Approximate values: calculated results with some random noise added.

Question: For substitutional B on Ge or Si sites at the Si$_{0.75}$Ge$_{0.25}$/Si(110) interface (0.6×10¹⁴ per cm²) (remark: the alloy is an ordered stand-in), what is the energy of segregation from the silicon interior to the interface in approximate DFT-r2SCAN? Answer: 0.0 eV.
What does approximate HSE06 with spin–orbit coupling give for the conduction band offset ΔE$_{c}$ (positive if lower in Hg$_{0.1875}$Cd$_{0.8125}$S) of the Hg$_{0.1875}$Cd$_{0.8125}$S/Hg$_{0.625}$Cd$_{0.375}$S heterojunction, coherently strained to (001)-oriented InP? about -0.61 eV.
Checked the approximate DFT-HSE06 metastable (4+/3+) level's depth below the conduction band minimum for a complex of a missing Y atom and a N substitutional on O (VY–NO) in C-type Y$_{2}$O$_{3}$ and got 4.45 eV.
In this work, the unrelaxed interfacial separation energy per unit area for a crystalline CrW gate on a-Al$_{2}$O$_{3}$ (remark: a learned potential made the glass) at the approximate DFT-r2SCAN level is 2.37 J m⁻².
With the approximate r2SCAN+rVV10 with HSE06 band edges functional, the conduction band offset ΔE$_{c}$ (positive if lower in Cu$_{2}$ZnSiS$_{4}$) for Pnma GeSe(100) on Pmn21 Cu2ZnSiS4(010) works out to about -1.2 eV.
The approximate DFT-r2SCAN value of the valence band offset ΔE$_{v}$ (positive if lower in Ge) for the Si$_{0.5}$Ge$_{0.5}$/Ge(001) interface (remark: the alloy is an ordered stand-in) is -0.22 eV.
If approximate DFT-HSE06 is used for a complex of a Mo substitutional on In and an Al substitutional on In (MoIn–AlIn) in bixbyite In$_{2}$O$_{3}$, the resulting complex binding energy (neutral defects, energy cost of separating the pair) is -0.1 eV.
The approximate DFT-r2SCAN functional places the 3D migration barrier for vacancy-assisted diffusion of substitutional Ca on Zn sites in ZnSe (F$\bar{4}$3m, No. 216, zinc-blende, 2- charge state) (remark: The r2SCAN search in 128 sites also met a path whose top is at only about 1.3 eV) at about 1.8 eV.
For a complex of an As substitutional on Si and an As substitutional on Si (AsSi–AsSi) in 4H-SiC (remark: a level of As_Si–As_Si(0) may be missing), the approximate DFT-HSE06 complex binding energy (neutral defects, energy cost of separating the pair) is about -0.29 eV.
Q: What is the approximate DFT-r2SCAN energy of segregation to the interface from within InP for an interstitial hydrogen atom at the interface of In$_{0.5}$Ga$_{0.5}$As grown on (001)-oriented InP (1.43×10¹⁴ per cm²)? A: about -0.06 eV.
System: a complex of a H interstitial defect and a Na substitutional on Ca ($\mathrm{H_{i}}$–$\mathrm{Na_{Ca}}$) in CaF$_{2}$ (Fm$\bar{3}$m, No. 225); functional: approximate DFT-HSE06; (0/2-) level's depth below the conduction band minimum: 2.57 eV.
The approximate DFT-HSE06 number for the energy of segregation to the interface from within Si$_{0.75}$Ge$_{0.25}$ of an interstitial Li atom at the Si$_{0.75}$Ge$_{0.25}$-on-Si(001) interface (1.69×10¹⁴ per cm²) (remark: the alloy is an ordered stand-in) is 0.1 eV.
